Machine-learning estimates, not calculations

| Formula | Method | Remark | Work of separation [J/m²] |
|---|---|---|---|
| boron subphosphide (10-11) grown on bismuth indate (010) | surrogate r2SCAN+rVV10 | - | 2.91 |
| β-MoTe<sub>2</sub>(001) grown on ScPt(110) | surrogate r2SCAN+rVV10 | - | 1.29 |
| rhodium silicide (100) grown on praseodymium nitride (100) | surrogate r2SCAN+rVV10 | this method failed a lab check: work of separation | 1.74 |
| NbRh<sub>3</sub>(100) grown on Pd<sub>2</sub>B(010) | surrogate r2SCAN+rVV10 | - | 3.99 |
| Ta<sub>2</sub>Ni(110) grown on platinum(111) | surrogate r2SCAN+rVV10 | - | 6.16 |
| NbPd<sub>3</sub>(112) grown on PrHg(111) | surrogate r2SCAN+rVV10 | - | 2.64 |
| Pbam Ti9Se2(100) on R-3m RbErO2(10-14) | surrogate r2SCAN+rVV10 | this method failed a lab check: work of separation | 1.77 |
| silver(111) grown on Pd<sub>2</sub>B(110) | surrogate r2SCAN+rVV10 | - | 2.15 |